Estimated by a model fitted to DFT

Task: estimate the ML-r²SCAN+rVV10 result for a film of Sb2TeSe2(0001) (R3m) on CaCd2P2(0001) (P-3m1).
Answer: work of separation 0.53 J/m²

Q: What does ML-r²SCAN+rVV10 give for a film of YSb(100) (Fm-3m) on Ca2AsI(10-14) (R-3m) (remark: this method failed a lab check: work of separation)?
A: The work of separation is 1.09 J/m².

Task: estimate the ML-r²SCAN+rVV10 result for a film of MgAu(100) (Pm-3m) on LuMg(100) (Pm-3m).
Answer: work of separation 3.48 J/m²

Task: estimate the ML-r²SCAN+rVV10 result for a film of PdTe2(0001) (P-3m1) on Co2Si(101) (Pnma).
Answer: work of separation 2.28 J/m²

Task: estimate the ML-r²SCAN+rVV10 result for a film of TaP(001) (I41md) on SrSe(100) (Fm-3m) (remark: this method failed a lab check: work of separation).
Answer: work of separation 1.37 J/m²

Task: estimate the ML-r²SCAN+rVV10 result for a film of ScAl3(110) (Pm-3m) on InP(100) (F-43m) (remark: this method failed a lab check: work of separation).
Answer: work of separation 2.38 J/m²

Task: estimate the ML-r²SCAN+rVV10 result for I4/mmm Y2BiO2(001) on I4/mmm Ba4Sb2O(001) (remark: this method failed a lab check: work of separation).
Answer: work of separation 0.94 J/m²

Q: What does ML-r²SCAN+rVV10 give for a film of VB(010) (Cmcm) on CuGaS2(103) (I-42d) (remark: this method failed a lab check: work of separation)?
A: The work of separation is 2.64 J/m².

Q: What does ML-r²SCAN+rVV10 give for P-3m1 TiTe2(0001) on P-3m1 CaI2(0001) (remark: this method failed a lab check: work of separation)?
A: The work of separation is 0.17 J/m².

Q: What does ML-r²SCAN+rVV10 give for a film of CoAl(110) (Pm-3m) on LiCl(100) (Fm-3m) (remark: this method failed a lab check: work of separation)?
A: The work of separation is 0.25 J/m².

Q: What does ML-r²SCAN+rVV10 give for a film of BaMoO3(100) (Pm-3m) on TaB(010) (Cmcm)?
A: The work of separation is 3.65 J/m².

Task: estimate the ML-r²SCAN+rVV10 result for F-43m BP(100) on Fm-3m Cs2PtCl6(100).
Answer: work of separation 0.19 J/m²

Task: estimate the ML-r²SCAN+rVV10 result for a film of ZrGe(001) (Pnma) on PdTe2(0001) (P-3m1).
Answer: work of separation 1.7 J/m²

Task: estimate the ML-r²SCAN+rVV10 result for a film of Li2Te(111) (Fm-3m) on SmSI(0001) (R-3m).
Answer: work of separation 0.32 J/m²

Q: What does ML-r²SCAN+rVV10 give for Fm-3m NiSi2(111) on Pm-3m TmAu(111)?
A: The work of separation is 2.68 J/m².

Task: estimate the ML-r²SCAN+rVV10 result for a film of Pt5Se4(001) (P21/c) on CdS(110) (F-43m) (remark: this method failed a lab check: work of separation).
Answer: work of separation 0.58 J/m²

Task: estimate the ML-r²SCAN+rVV10 result for a film of MgPd(110) (Pm-3m) on Cu2HgGeS4(110) (I-42m) (remark: this method failed a lab check: work of separation).
Answer: work of separation 1.6 J/m²

Task: estimate the ML-r²SCAN+rVV10 result for a film of Nb5Si3(100) (I4/mcm) on Zr(10-10) (P63/mmc).
Answer: work of separation 3.93 J/m²

Q: What does ML-r²SCAN+rVV10 give for a film of ScS(100) (Fm-3m) on Ni(100) (Fm-3m)?
A: The work of separation is 2.48 J/m².

Q: What does ML-r²SCAN+rVV10 give for a film of NbAu2(10-10) (P6/mmm) on Tl(10-10) (P63/mmc)?
A: The work of separation is 2.24 J/m².

Q: What does ML-r²SCAN+rVV10 give for a film of Mo3Al2C(110) (P4132) on TmN(100) (Fm-3m) (remark: this method failed a lab check: work of separation)?
A: The work of separation is 2.65 J/m².

Q: What does ML-r²SCAN+rVV10 give for a film of AcH2(111) (Fm-3m) on LiGa(111) (Fd-3m)?
A: The work of separation is 1.29 J/m².

Task: estimate the ML-r²SCAN+rVV10 result for a film of PdTe(10-11) (P63/mmc) on TaSi2(0001) (P6422).
Answer: work of separation 2.69 J/m²

Task: estimate the ML-r²SCAN+rVV10 result for a film of ScGe(010) (Cmcm) on YGe3(010) (Cmcm).
Answer: work of separation 2.63 J/m²